Estimated by a model fitted to DFT

crystal, method, remark, ideal work of separation [J/m²]
Pm-3m NiAl(110) on Pa-3 CuS2(110), surrogate r2SCAN+rVV10, -, 1.86
cubic PrB6(111) with a monoclinic MoO2(100) overlayer, surrogate r2SCAN+rVV10, -, 1.85
cubic LuMg(100) with a B2 YbIn(111) overlayer, surrogate r2SCAN+rVV10, -, 2.31
rhombohedral B6As(10-11) with a rhombohedral CuGaO2(01-12) overlayer, surrogate r2SCAN+rVV10, -, 1.35
monoclinic TaSe3(10-1) with a rhombohedral Bi(01-12) overlayer, surrogate r2SCAN+rVV10, -, 0.27
orthorhombic ZnGeN2(010) with a cubic LuRh2(100) overlayer, surrogate r2SCAN+rVV10, this method failed a lab check: work of separation, 3.04
orthorhombic AlInN2(010) [wurtzite (10-10)] with an orthorhombic LaGaO3(110) overlayer, surrogate r2SCAN+rVV10, -, 1.69
tetragonal TaP(103) with a L12 VRh3(100) overlayer, surrogate r2SCAN+rVV10, -, 4.32
Pm-3m YMg(100) on Pm-3m NdHg(111), surrogate r2SCAN+rVV10, -, 2.15
cubic BaZrO3(110) with an orthorhombic AlO2H(100) overlayer, surrogate r2SCAN+rVV10, -, 1.31
P4/mbm Nb3B2(100) on I4/mcm Mo5Si3(101), surrogate r2SCAN+rVV10, -, 4.74
tetragonal MgH2(110) with a fcc Cu(110) overlayer, surrogate r2SCAN+rVV10, this method failed a lab check: work of separation, 1.48